Approximate values from a learned model (not first-principles results)

Task: estimate the ML-r²SCAN+rVV10 with HSE06 band edges result for a Mn atom occupying a Be lattice site (MnBe) in Be₂Sn₂As₃P (space group C2) (in the growth limit that most favours this defect) (remark: further charges may be stable).
Answer: energy of defect formation with the Fermi level at the gap centre 0.43 eV

Q: What does ML-r²SCAN with HSE06 band edges give for a Sn-on-Mo antisite (SnMo) in Cu₆SnMoS₈ (space group F4̄3m) (in the growth limit that most favours this defect) (remark: further charges may be stable)?
A: The energy of defect formation with the Fermi level at the gap centre is 2.16 eV.

Task: estimate the ML-r²SCAN with HSE06 band edges result for a Sb substitutional (SbGe) in Ge (space group P6₃/mmc) (in the growth limit that most favours this defect) (remark: further charges may be stable).
Answer: energy of defect formation with the Fermi level at the gap centre 0.76 eV

Q: What does ML-r²SCAN+rVV10 with HSE06 band edges give for Zn on Mg's site in MgZn2Se3 (space group Cc) (in the growth that favours it most) (remark: further charges may be stable)?
A: The energy of defect formation with the Fermi level at the gap centre is -0.04 eV.